Machine-learning estimates, not calculations

According to surrogate r²SCAN+rVV10, NaTmS2(10-14) [R-3m]/Li2AgSb(110) [F-43m] has a work of separation (WoS) of 0.72 J/m².

According to surrogate r²SCAN+rVV10, I4/mmm Gd2BiO2(001) on I4/mmm In(001) has a work of separation (WoS) of 1.61 J/m².

At the surrogate r²SCAN+rVV10 level, P63/mmc NiAs(10-10) on Pbcn Mo2C(010) shows a work of separation (WoS) of 2.76 J/m².

At the surrogate r²SCAN+rVV10 level, Ba(110) on B-ended MoB2(0001) (rhombohedral MoB2 structure) (remark: this method has passed no lab check, and failed one on pairs that react) shows an interfacial cleavage energy of 2.85 J/m².

According to surrogate r²SCAN+rVV10, NbO(110) [Pm-3m]/GeO2(100) [P42/mnm] (remark: this method failed a lab check: work of separation) has a work of separation (WoS) of 1.85 J/m².

At the surrogate r²SCAN+rVV10 level, HfRu(110) [Pm-3m]/CaZrO3(100) [Pnma] (remark: this method failed a lab check: work of separation) shows a work of separation (WoS) of 2.38 J/m².

At the surrogate r²SCAN+rVV10 level, P4/mmm BaNb4O6(100) on I41md NbP(001) shows a work of separation (WoS) of 3.44 J/m².

At the surrogate r²SCAN+rVV10 level, Mn5Ge3(10-10) [P63/mcm]/CsAu(110) [Pm-3m] (remark: this method failed a lab check: work of separation) shows a work of separation (WoS) of 0.92 J/m².

According to surrogate r²SCAN+rVV10, Fm-3m Ag(110) on I4/mmm Ba2SnO4(001) (remark: this method failed a lab check: work of separation) has a work of separation (WoS) of 0.93 J/m².

According to surrogate r²SCAN+rVV10, TaGe2(0001) [P6222]/BaZrO3(100) [Pm-3m] (remark: this method failed a lab check: work of separation) has a work of separation (WoS) of 1.56 J/m².

According to surrogate r²SCAN+rVV10, LuMg(100) [Pm-3m]/PbTiO3(100) [Pm-3m] (remark: this method failed a lab check: work of separation) has a work of separation (WoS) of 3.02 J/m².

According to surrogate r²SCAN+rVV10, TiGa3(112) [I4/mmm]/InNbO4(110) [P2/c] (remark: this method failed a lab check: work of separation) has a work of separation (WoS) of 1.43 J/m².

According to surrogate r²SCAN+rVV10, TlBr(110) [Pm-3m]/LaGaO3(100) [Pnma] has a work of separation (WoS) of 0.67 J/m².

According to surrogate r²SCAN+rVV10, Cmcm Pd3Te2(010) on Fm-3m HfB12(110) has a work of separation (WoS) of 2.74 J/m².

According to surrogate r²SCAN+rVV10, PrMg(110) [Pm-3m]/Si3N4(10-10) [P31c] (remark: this method failed a lab check: work of separation) has a work of separation (WoS) of 3.08 J/m².

At the surrogate r²SCAN+rVV10 level, NdSe(100) [Fm-3m]/Ga4GeO8(001) [C2/m] (remark: this method failed a lab check: work of separation) shows a work of separation (WoS) of 1.93 J/m².

According to surrogate r²SCAN+rVV10, I41/amd Sn(100) on Fd-3m Ti2C(100) has a work of separation (WoS) of 2.51 J/m².

According to surrogate r²SCAN+rVV10, P213 CoSi(111) on Im-3m Cs(110) has a work of separation (WoS) of 1.32 J/m².

According to surrogate r²SCAN+rVV10, Mg2NF(001) [I41/amd]/NaI(100) [Fm-3m] has a work of separation (WoS) of 0.34 J/m².

At the surrogate r²SCAN+rVV10 level, LuPd(100) [Pm-3m]/Sr3SiO(010) [Pnma] (remark: this method failed a lab check: work of separation) shows a work of separation (WoS) of 1.45 J/m².

According to surrogate r²SCAN+rVV10, InS(101) [Pnnm]/CuI(110) [F-43m] has a work of separation (WoS) of 0.37 J/m².

At the surrogate r²SCAN+rVV10 level, Ni2Ge(100) [Pnma]/LuRh2(100) [Fd-3m] shows a work of separation (WoS) of 3.38 J/m².

At the surrogate r²SCAN+rVV10 level, CaS(100) [Fm-3m]/CuAlO2(01-12) [R-3m] shows a work of separation (WoS) of 0.57 J/m².

According to surrogate r²SCAN+rVV10, NbAs2(20-1) [C2/m]/Ta3Al2C(100) [P4132] has a work of separation (WoS) of 2.88 J/m².

At the surrogate r²SCAN+rVV10 level, Sb2Te(0001) [P-3m1]/La2O3(0001) [P-3m1] (remark: this method failed a lab check: work of separation) shows a work of separation (WoS) of 0.31 J/m².

According to surrogate r²SCAN+rVV10, P-6m2 ZrTe(11-20) on Im-3m V(110) has a work of separation (WoS) of 2.83 J/m².

At the surrogate r²SCAN+rVV10 level, Pm-3m ZrIr3(100) on Fd-3m MgAl2O4(100) (remark: this method failed a lab check: work of separation) shows a work of separation (WoS) of 2.62 J/m².

According to surrogate r²SCAN+rVV10, I4/mmm Pt2Si(100) on I41/a BaMoO4(001) (remark: this method failed a lab check: work of separation) has a work of separation (WoS) of 0.59 J/m².

At the surrogate r²SCAN+rVV10 level, Cmcm ZrSi2(010) on I-42m NiSi3P4(100) (remark: this method failed a lab check: work of separation) shows a work of separation (WoS) of 2.54 J/m².

At the surrogate r²SCAN+rVV10 level, PdSi(011) [Pnma]/RbSmS2(0001) [R-3m] (remark: this method failed a lab check: work of separation) shows a work of separation (WoS) of 0.32 J/m².

According to surrogate r²SCAN+rVV10, Mg(0001) [P63/mmc]/BaCl2(001) [Pnma] (remark: this method failed a lab check: work of separation) has a work of separation (WoS) of 0.32 J/m².

According to surrogate r²SCAN+rVV10, LiPd(10-10) [P-6m2]/NaErS2(10-14) [R-3m] (remark: this method failed a lab check: work of separation) has a work of separation (WoS) of 1.25 J/m².